Learned estimates of DFT results for known or invented materials

formula	symmetry	system	method	remark	result
La2Pd9Ag	P4/mmm	-	ML-r2SCAN	-	Drude plasma energy ħΩ_p 3.36 eV
NaTaxSb1−xO3 (x = 0.5)/BiAlxSc1−xO3 (x = 0.75) heterojunction on BiAl0.75Sc0.25O3(001)	-	-	an ML model of a dielectric-dependent hybrid with spin–orbit coupling	this method failed a lab check	valence band offset (NaTa0.5Sb0.5O3 relative to BiAl0.75Sc0.25O3) -1.61 eV
InxAl1−xP (x = 0.375)/AlAs0.1875P0.5625Sb0.25 heterojunction on In0.5625Ga0.4375P(110)	-	-	ML-HSE06 with spin–orbit coupling	this method failed a lab check	conduction band offset (AlAs0.1875P0.5625Sb0.25 relative to In0.375Al0.625P) -0.10 eV
Zr4MnGa3	Pmm2	-	ML-r2SCAN	-	predicted energy band gap 0.00 eV
MoAlSc4N6	P3m1, trigonal	-	ML-r2SCAN	-	Drude plasma energy ħΩ_p 1.40 eV
K2Mg2(SO4)3	P213	-	ML-HSE06	-	predicted energy band gap 7.67 eV
BaTa deposited on a-HfO2, interfacial oxygen 2 nm⁻²	-	-	ML-r2SCAN	a learned potential made the glass; this method failed a lab check	effective metal work function 3.25 eV
TeAg2(AgH)2	Cmce	at 300 K	ML-r2SCAN+rVV10	-	lattice thermal conductivity κ_pure of isotopically pure material 0.57 W/(m·K)